# Learned estimates of DFT results for possibly hypothetical materials

Calculations on nitrogen replacing sulfur in Ag2CdSiTeS3 [Cm] with an ML model of the study of a defect (r2SCAN, against HSE06's band edges) (remark: further charges may be stable) yield a ΔEf of the defect at midgap under optimal growth conditions for its formation of 2.49 eV.

Calculations on the junction between KTaO3 and PbHf0.25Ge0.75O3, (001) orientation, at the in-plane lattice constant of KNb0.75Sb0.25O3 with an ML model of a dielectric-dependent hybrid+SOC (remark: this method failed a lab check) yield a CBM of PbHf0.25Ge0.75O3 relative to KTaO3 of 0.07 eV.